Surrogate-model predictions

monoclinic HfO2 in P21/c, Ba on Hf's site next to interstitial N by ML-HSE06 (remark: shallow levels aren't counted) => transition level above valence band (+1/0) 1.65 eV
ordered Hf<sub>0.5</sub>Zr<sub>0.5</sub>O<sub>2</sub> in No. 7, complex formed by Be on the Hf site and an interstitial C atom, chemically ordered alloy by ML-predicted HSE06 (remark: shallow levels aren't counted) => transition level above valence band (-1/-2) 3.91 eV
4H-silicon carbide, complex formed by In on the Si site and an interstitial N atom by ML-HSE06 => binding energy (positive if they attract) (Fermi level at the valence band's top) 0.86 eV
ordered zinc-blende Si<sub>0.5</sub>Ge<sub>0.5</sub>, Se interstitial migration, neutral charge state by ML-predicted HSE06 => migration barrier 1.55 eV
GaN (gallium nitride), complex formed by C on the N site and interstitial N by ML-estimated HSE06 => binding energy (positive if they attract) (C_N(+1) + N_i(+2) → C_N–N_i(+3)) 3.26 eV
corundum (aluminum oxide), complex formed by B on the Al site and an interstitial vanadium atom by ML-estimated HSE06 (remark: shallow levels aren't counted) => transition level above valence band (+2/+1) 3.95 eV
alpha-quartz silica in No. 154, complex formed by Re on the Si site and an interstitial F atom by ML-estimated HSE06 => binding energy (positive if they attract) (Re_Si(+1) + F_i(-1) → Re_Si–F_i(0)) 1.92 eV
Si (silicon), complex formed by an interstitial Ni atom and an interstitial O atom by ML-estimated HSE06 => binding energy (positive if they attract) (Ni_i(0) + O_i(0) → Ni_i–O_i(0)) 0.36 eV